Properties predicted by machine learning

amorphous Hf94Zr6 oxynitride with 33% N
functional: ML-r2SCAN+rVV10
remark: a learned potential made the glass
Young's modulus of elasticity: 164 GPa

a-Sb16Ge23Te46Se15
functional: ML-r2SCAN+rVV10
remark: a learned potential made the glass
Young's modulus of elasticity: 22 GPa

amorphous Sn81Zn10Ga4Hf5 oxide
functional: ML-r2SCAN+rVV10
remark: a learned potential made the glass
Young's modulus of elasticity: 128 GPa

amorphous 37Bi2O3–63PbO (mol%)
functional: ML-r2SCAN+rVV10
remark: a learned potential made the glass
Young's modulus of elasticity: 30 GPa

amorphous Co66Fe18Al16
functional: ML-DFT (r2SCAN)
remark: a learned potential made the glass; the modulus is about 15% above a fully relaxed glass's
Young's modulus of elasticity: 155 GPa

amorphous Si75S25 oxide
functional: ML-r2SCAN+rVV10
remark: a learned potential made the glass
Young's modulus of elasticity: 58 GPa

amorphous Hf62Cu38 oxynitride with 19% N
functional: ML-r2SCAN+rVV10
remark: a learned potential made the glass
Young's modulus of elasticity: 130 GPa

amorphous Fe38Al36B26 oxide
functional: ML-r2SCAN+rVV10
remark: a learned potential made the glass
Young's modulus of elasticity: 99 GPa